Values estimated by a neural network for materials that may not exist

[ML-r2SCAN] NbV7B8 in Pm-3m, No. 221: electron-phonon resistivity at 300 K = 17.1 uOhm cm
[ML-r2SCAN] Al6Zn2Ni in P4/mbm, No. 127: electron-phonon resistivity at 300 K = 11.2 uOhm cm
[ML-PBEsol + spin-orbit coupling] Ti12Al8Ni10Mo5Ir15 in C2, No. 5: electron-phonon resistivity at 300 K = 81 uOhm cm
[ML-r2SCAN] HfTi3TaN5 in Cm: electron-phonon resistivity at 300 K = 28.6 uOhm cm